{"compound": "Zn0.5625Cd0.4375Se–In0.5625Al0.125Ga0.3125As heterointerface on a (110) InAs substrate", "method": "ML-HSE06 + spin-orbit coupling", "remark": "this method failed a lab check", "electron barrier from the first layer into the second [eV]": -0.28}
{"compound": "Si0.8125Ge0.1875–Ge heterointerface on a (110) GaAs substrate", "method": "ML-HSE06 + spin-orbit coupling", "remark": "this method failed a lab check", "electron barrier from the first layer into the second [eV]": 0.35}
{"compound": "Ge0.875Sn0.125–Si0.15625Ge0.84375 heterointerface on a (001) Si0.75Ge0.25 substrate", "method": "ML-HSE06 + spin-orbit coupling", "remark": "this method failed a lab check", "electron barrier from the first layer into the second [eV]": 0.06}
{"compound": "In0.125Ga0.875As0.125Sb0.875–In0.0625Al0.3125Ga0.625P heterointerface on a (001) InP substrate", "method": "ML-HSE06 + spin-orbit coupling", "remark": "this method failed a lab check", "electron barrier from the first layer into the second [eV]": -0.25}